A fitted model's guesses.

Calculations on a neutral vacancy on the O sublattice in Sr4Ca3Hf6Ti5O29 (#2) (O-rich conditions) with ML-HSE06 yield an E_form of 5.76 eV.

With ML-r²SCAN, we obtain for a neutral O vacancy in Sr2AlNbO6 (Fm-3m) (O-rich) an E_form of 6.70 eV.

Calculations on a neutral In vacancy in Sr3In4Ge2 (C2/m) (In-rich) with ML-r²SCAN yield an E_form of 0.92 eV.

Calculations on a neutral vacancy on the Ca sublattice in SrCa3Cu4 (#25) (Ca-rich conditions) with ML-r²SCAN yield an E_form of 1.75 eV.

With ML-r²SCAN+U, we obtain for a neutral vacancy on the O sublattice in BaNa3Co8Bi3SbO24 (#65) (O-rich conditions) an E_form of 0.92 eV.

With ML-r²SCAN, we obtain for a neutral Ir vacancy in ScIrZnGa (F-43m) (Ir-rich) an E_form of 1.49 eV.

With ML-r²SCAN, we obtain for a neutral vacancy on the Sn sublattice in Ca2SnO4 (calcium orthostannate) (#139) (Sn-rich conditions) an E_form of 9.42 eV.

With ML-r²SCAN, we obtain for a neutral vacancy on the O sublattice in Nb34Ru2O37 (#38) (O-rich conditions) an E_form of 3.80 eV.